Estimates from a network trained on simulations:

When YCdAsSe (space group P3m1) is calculated with ML-r2SCAN + spin-orbit coupling, the conduction-band spin-splitting coefficient α is 0.1013 eV Å.

When Rb2NaMo6As3O27 (space group C2, monoclinic) is calculated with ML-r2SCAN + spin-orbit coupling, the conduction-band spin-splitting coefficient α is 0.0918 eV Å.

When tantalum chromium oxide (TaCrO4) (space group C2/c, monoclinic) is calculated with ML-r2SCAN + spin-orbit coupling, the conduction-band spin-splitting coefficient α is 0.0000 eV Å.

When Ba4Se3S (space group R-3m, rhombohedral) is calculated with ML-r2SCAN + spin-orbit coupling, the conduction-band spin-splitting coefficient α is 0.0000 eV Å.

We ran ML-r2SCAN + spin-orbit coupling on C18Cl18N2 (space group P-1, triclinic) and found that its conduction-band spin-splitting coefficient α is 0.0000 eV Å.

We ran ML-r2SCAN + spin-orbit coupling on Sc3AlW6O24 (space group C2/c) and found that its conduction-band spin-splitting coefficient α is 0.0000 eV Å.

We ran ML-r2SCAN + spin-orbit coupling on As12H14CdBr4S2 (space group P21/c) and found that its conduction-band spin-splitting coefficient α is 0.0000 eV Å.

We ran ML-r2SCAN + spin-orbit coupling on NaHgPSe4 (space group Pbam, orthorhombic) and found that its conduction-band spin-splitting coefficient α is 0.0000 eV Å.

When Cu3VTeS3 (space group R3m, rhombohedral) is calculated with ML-r2SCAN + spin-orbit coupling, the conduction-band spin-splitting coefficient α is 0.0783 eV Å.

We ran ML-r2SCAN + spin-orbit coupling on SrCuO2Br (space group Cmcm, orthorhombic) and found that its conduction-band spin-splitting coefficient α is 0.0000 eV Å.

When Rb2MgHF3 (space group P212121, orthorhombic) is calculated with ML-r2SCAN + spin-orbit coupling, the conduction-band spin-splitting coefficient α is 0.0681 eV Å.

When K2HBr (space group R-3m, rhombohedral) is calculated with ML-r2SCAN + spin-orbit coupling, the conduction-band spin-splitting coefficient α is 0.0000 eV Å.

We ran ML-r2SCAN + spin-orbit coupling on Li4SnB5I3O18 (space group Pc) and found that its conduction-band spin-splitting coefficient α is 0.1211 eV Å.

We ran ML-r2SCAN + spin-orbit coupling on RbCuHfSe2S (space group Cmcm, orthorhombic) and found that its conduction-band spin-splitting coefficient α is 0.0000 eV Å.

When KTiO2Se6 (space group P21/c, monoclinic) is calculated with ML-r2SCAN + spin-orbit coupling, the conduction-band spin-splitting coefficient α is 0.0000 eV Å.

We ran ML-r2SCAN + spin-orbit coupling on Y3AgO6 (space group P-1) and found that its conduction-band spin-splitting coefficient α is 0.0000 eV Å.

We ran ML-r2SCAN + spin-orbit coupling on K3ScS3 (space group I-43m) and found that its conduction-band spin-splitting coefficient α is 0.0001 eV Å.

We ran ML-r2SCAN + spin-orbit coupling on TlSn(C2O4)F (space group P21/c, monoclinic) and found that its conduction-band spin-splitting coefficient α is 0.0000 eV Å.

When Fr2RbGe2Cl7 (space group C2/m, monoclinic) is calculated with ML-r2SCAN + spin-orbit coupling, the conduction-band spin-splitting coefficient α is 0.0000 eV Å.

We ran ML-r2SCAN + spin-orbit coupling on Cs3Y2Br6Cl3 (space group P1) and found that its conduction-band spin-splitting coefficient α is 0.0811 eV Å.

We ran ML-r2SCAN + spin-orbit coupling on cesium sodium potassium hydride (Cs4NaK3H8) (space group R-3m, rhombohedral) and found that its conduction-band spin-splitting coefficient α is 0.0000 eV Å.

We ran ML-r2SCAN + spin-orbit coupling on Mg2YNbO6 (space group C2/m) and found that its conduction-band spin-splitting coefficient α is 0.0000 eV Å.

We ran ML-r2SCAN + spin-orbit coupling on Cd3In2AgP3O12 (space group Cmcm) and found that its conduction-band spin-splitting coefficient α is 0.0000 eV Å.

We ran ML-r2SCAN + spin-orbit coupling on Cs2PuUZn2Se6 (space group Cmcm, orthorhombic) and found that its conduction-band spin-splitting coefficient α is 0.0000 eV Å.